We used a machine-learned model to estimate what the named method would give for every value below; these are not calculations or measurements. Some random noise has been added.

Property: binding energy (cost of moving the two defects far apart, all species neutral); system: Cu occupying one Si site in the first coordination shell of one C atom in an interstitial position in 3C-SiC; surrogate HSE06 value: 2.9 eV.
The table lists the surrogate HSE06 defect-pair binding energy for the Hf_i defect and the Ca_Ge substitutional defect side by side in germanium (remark: all defects neutral) as 2.32 eV.
The table lists the surrogate HSE06 binding energy (neutral pair relative to its separate neutral parts, positive if bound) for SiGe, ordered as zinc blende (the real alloy is random) with W at an interstitial site sitting right next to Y occupying one Ge site as 2.2 eV.
For the CoAl(110)/C54-type TiSi2(111) boundary decorated with 11.1 C atoms per square nanometre (remark: not checked against measurements), the relaxed work of separation expected from surrogate r2SCAN is about 1.9 J/m².
